compound; functional; remark; result
KTaxNb1−xO3 (x = 0.25)–YxBi1−xGaO3 (x = 0.5) heterointerface, coherently strained to (001)-oriented CaTiO3; an ML model of a dielectric-dependent hybrid + spin-orbit coupling; this method failed a lab check; band offset CBM(Y0.5Bi0.5GaO3) − CBM(KTa0.25Nb0.75O3) 2.2 eV
β-Al1.5In0.5O3/β-Al0.25In0.5Ga1.25O3 on β-In0.25Ga1.75O3(010); an ML model of a dielectric-dependent hybrid + spin-orbit coupling; this method failed a lab check; band offset CBM(β-Al0.25In0.5Ga1.25O3) − CBM(β-Al1.5In0.5O3) -1.1 eV
BaHfxGe1−xO3 (x = 0.5)–LaScxLu1−xO3 (x = 0.5) heterointerface, coherently strained to (001)-oriented Ca0.5Pb0.5Sn0.5Ti0.5O3; an ML model of a dielectric-dependent hybrid + spin-orbit coupling; this method failed a lab check; band offset CBM(LaSc0.5Lu0.5O3) − CBM(BaHf0.5Ge0.5O3) 0.6 eV
CaxPb1−xHfO3 (x = 0.5)–SrZrO3 heterointerface, coherently strained to (001)-oriented PrScO3; an ML model of a dielectric-dependent hybrid + spin-orbit coupling; this method failed a lab check; band offset CBM(SrZrO3) − CBM(Ca0.5Pb0.5HfO3) 0.0 eV
La0.5Bi0.5ScO3/PbSnO3 on SrTiO3(001); an ML model of a dielectric-dependent hybrid + spin-orbit coupling; this method failed a lab check; band offset CBM(PbSnO3) − CBM(La0.5Bi0.5ScO3) -0.9 eV
KTaO3/Ba0.5Sr0.5TiO3 on SrTiO3(001); an ML model of a dielectric-dependent hybrid + spin-orbit coupling; this method failed a lab check; band offset CBM(Ba0.5Sr0.5TiO3) − CBM(KTaO3) 0.0 eV
SrZrxTi1−xO3 (x = 0.5)–BaTiO3 heterointerface, coherently strained to (001)-oriented Ba0.5Ca0.5Sn0.75Ti0.25O3; an ML model of a dielectric-dependent hybrid + spin-orbit coupling; this method failed a lab check; band offset CBM(BaTiO3) − CBM(SrZr0.5Ti0.5O3) -0.9 eV
SrTiO3/YGaO3 on LaScO3(001); an ML model of a dielectric-dependent hybrid + spin-orbit coupling; this method failed a lab check; band offset CBM(YGaO3) − CBM(SrTiO3) 1.7 eV
LaGaO3/Ba0.5Sr0.5TiO3 on NdScO3(001); an ML model of a dielectric-dependent hybrid + spin-orbit coupling; this method failed a lab check; band offset CBM(Ba0.5Sr0.5TiO3) − CBM(LaGaO3) -1.9 eV
CaZrxTi1−xO3 (x = 0.75)–SrTiO3 heterointerface, coherently strained to (001)-oriented LaAl0.75In0.25O3; an ML model of a dielectric-dependent hybrid + spin-orbit coupling; this method failed a lab check; band offset CBM(SrTiO3) − CBM(CaZr0.75Ti0.25O3) -1.0 eV
AgTaxNb1−xO3 (x = 0.75)–PbTiO3 heterointerface, coherently strained to (001)-oriented LaGaO3; an ML model of a dielectric-dependent hybrid + spin-orbit coupling; this method failed a lab check; band offset CBM(PbTiO3) − CBM(AgTa0.75Nb0.25O3) 0.0 eV
CaxPb1−xHfO3 (x = 0.5)–KTaxNb1−xO3 (x = 0.25) heterointerface, coherently strained to (001)-oriented SrTiO3; an ML model of a dielectric-dependent hybrid + spin-orbit coupling; this method failed a lab check; band offset CBM(KTa0.25Nb0.75O3) − CBM(Ca0.5Pb0.5HfO3) -2.4 eV
β-Al0.25In0.5Ga1.25O3–β-Al1.5In0.25Ga0.25O3 heterointerface, coherently strained to (001)-oriented β-Al0.25In0.25Ga1.5O3; an ML model of a dielectric-dependent hybrid + spin-orbit coupling; this method failed a lab check; band offset CBM(β-Al1.5In0.25Ga0.25O3) − CBM(β-Al0.25In0.5Ga1.25O3) 1.0 eV
β-(InxGa1−x)2O3 (x = 0.25)–β-Al0.5In0.25Ga1.25O3 heterointerface, coherently strained to (010)-oriented β-Al1.5In0.25Ga0.25O3; an ML model of a dielectric-dependent hybrid + spin-orbit coupling; this method failed a lab check; band offset CBM(β-Al0.5In0.25Ga1.25O3) − CBM(β-In0.5Ga1.5O3) 0.8 eV
β-AlInxGa1−xO3 (x = 0.25)–β-Al0.25In0.25Ga1.5O3 heterointerface, coherently strained to (−201)-oriented β-AlGaO3; an ML model of a dielectric-dependent hybrid + spin-orbit coupling; this method failed a lab check; band offset CBM(β-Al0.25In0.25Ga1.5O3) − CBM(β-AlIn0.25Ga0.75O3) -0.5 eV
CaSnO3/AgTa0.25Nb0.75O3 on K0.5Ag0.5SbO3(001); an ML model of a dielectric-dependent hybrid + spin-orbit coupling; this method failed a lab check; band offset CBM(AgTa0.25Nb0.75O3) − CBM(CaSnO3) -1.2 eV
β-(InxGa1−x)2O3 (x = 0.125)–β-AlxIn1−xGaO3 (x = 0.5) heterointerface, coherently strained to (010)-oriented β-Al0.25Ga1.75O3; an ML model of a dielectric-dependent hybrid + spin-orbit coupling; this method failed a lab check; band offset CBM(β-Al0.5In0.5GaO3) − CBM(β-In0.25Ga1.75O3) 0.1 eV
Ba0.5Ca0.5TiO3/KTa0.75Nb0.25O3 on BaGeO3(001); an ML model of a dielectric-dependent hybrid + spin-orbit coupling; this method failed a lab check; band offset CBM(KTa0.75Nb0.25O3) − CBM(Ba0.5Ca0.5TiO3) -0.2 eV
LaAl0.5Lu0.5O3/CaTiO3 on LaInO3(001); an ML model of a dielectric-dependent hybrid + spin-orbit coupling; this method failed a lab check; band offset CBM(CaTiO3) − CBM(LaAl0.5Lu0.5O3) -2.9 eV
CaSnxTi1−xO3 (x = 0.25)–Sr0.5Pb0.5Sn0.75Ti0.25O3 heterointerface, coherently strained to (001)-oriented LaAl0.25Sc0.75O3; an ML model of a dielectric-dependent hybrid + spin-orbit coupling; this method failed a lab check; band offset CBM(Sr0.5Pb0.5Sn0.75Ti0.25O3) − CBM(CaSn0.25Ti0.75O3) 0.8 eV
β-(InxGa1−x)2O3 (x = 0.125)–β-Al0.25In0.25Ga1.5O3 heterointerface, coherently strained to (−201)-oriented β-AlIn0.5Ga0.5O3; an ML model of a dielectric-dependent hybrid + spin-orbit coupling; this method failed a lab check; band offset CBM(β-Al0.25In0.25Ga1.5O3) − CBM(β-In0.25Ga1.75O3) 0.1 eV
SrTiO3–LaAlxSc1−xO3 (x = 0.5) heterointerface, coherently strained to (001)-oriented YScO3; an ML model of a dielectric-dependent hybrid + spin-orbit coupling; this method failed a lab check; band offset CBM(LaAl0.5Sc0.5O3) − CBM(SrTiO3) 2.6 eV
LaIn0.5Y0.5O3/Ba0.5Ca0.5SnO3 on BaTiO3(001); an ML model of a dielectric-dependent hybrid + spin-orbit coupling; this method failed a lab check; band offset CBM(Ba0.5Ca0.5SnO3) − CBM(LaIn0.5Y0.5O3) -3.0 eV
LaAlxIn1−xO3 (x = 0.25)–LaxY1−xScO3 (x = 0.5) heterointerface, coherently strained to (001)-oriented SrTiO3; an ML model of a dielectric-dependent hybrid + spin-orbit coupling; this method failed a lab check; band offset CBM(La0.5Y0.5ScO3) − CBM(LaAl0.25In0.75O3) 0.7 eV